Surrogate-model predictions

Task: estimate the ML-r2SCAN+rVV10 result for a Cu3TaS4(110) (P-43m)/BiOF(001) (P4/nmm) junction.
Answer: interfacial work of separation 0.46 J/m²

Task: estimate the ML-r2SCAN+rVV10 result for a PtAl(100) (P213)/W(100) (Pm-3n) junction.
Answer: interfacial work of separation 4.79 J/m²

Task: estimate the ML-r2SCAN+rVV10 result for a Nb(100) (Im-3m)/Y4C5(010) (Pbam) junction.
Answer: interfacial work of separation 3.9 J/m²

Q: What does ML-r2SCAN+rVV10 give for Re(0001) bonded to NaF(001) (remark: this method failed a lab check: a work of adhesion's change between two substrates)?
A: The interfacial work of separation is 0.41 J/m².